Estimates, from a fitted model

For each compound: ML-estimated ionisation energy [eV]; ML-estimated static dielectric constant; ML-estimated energy gap [eV]; ML-estimated thermal conductivity κ [W m⁻¹ K⁻¹]; ML-estimated shear modulus [gigapascals]
CoCON is 6.42 8 2.73 8.5 38.6
Ba5.95Cr2Cd0.05Se10 is 4.51 14 0.91 0.72 20.5
As1.84P0.16O3 is 7.36 9 4.09 1.72 14.7
C14H8Ni3N10S6 is 7.04 4.6 2.88 3.67 9.9
K3Er2Tm6Ag11Te19 is 5.16 15 1.17 0.58 18.9
ZnInPS is 6.35 10 2.12 10.1 32.3
NiAs0.2P0.8S3 is 6.39 9 1.58 3.39 21.7
H3Sb2I9 is 6.05 13 2.02 0.61 5.6
GaH6HgSnCl3 is 7.02 9 4.05 0.95 5.3
Lu1.9Ag0.1SnS3 (Cc) is 5.10 19 1.63 3.77 30.9
SnB4O7 is 7.08 18 5.20 7.2 109
BaHg2As2 (I4/mmm) is 4.35 23 0.28 1.23 23.2
FBr (Cmc21) is 8.14 4.7 2.79 1.27 5.9
Cs4Te2Pt3Br18 is 6.41 7.1 1.81 0.437 6.5
CdHC3S3N3 is 7.10 6.1 3.68 1.81 6.5
Zn1.4Sn0.6N2 is 5.67 12 1.42 23.1 72
TbCd3P3 is 4.95 20 1.00 2.78 35.1
K3Sb2I9 is 5.93 15 2.00 0.337 6.3
BaSnP2 (I-42d) is 4.46 16 1.34 2.74 23.4
CuSePbF (P4/nmm) is 5.12 50 1.58 0.77 22.9
Sr3PbI8 is 6.63 10 3.42 0.439 7.8
ZrS1.85Se0.15 is 6.85 31 1.60 4.82 25.9
Ba3Al2P4 is 3.74 16 1.78 1.52 27.5
Ba4Ca3GeO9 is 4.10 16 4.35 1.40 46.3